Neural-network predictions for materials that may not exist (not calculations).

[ML-DFT-r2SCAN] Al₃Sr₃Ge₂SbO₁₄ [No. 150]: mean lattice thermal conductivity with one isotope of each element at 300 K by the Boltzmann equation in r2SCAN = 2.6 W/(m K)
[ML-r2SCAN+rVV10 with HSE06 band edges] BaWO₄(001) (I4₁/a) with a BN(0001) (P6₃/mmc) overlayer: valence offset (film less substrate) = 1.5 eV
[ML-r2SCAN+rVV10 with HSE06 band edges] Sr₃SiO [No. 62], C_O (remark: further charges may be stable): transition level above valence band (0/-1) = 0.1 eV
[ML-DFT-r2SCAN] amorphous Si59Ba31Mg10 oxide (remark: a learned potential made the glass): static dielectric constant = 9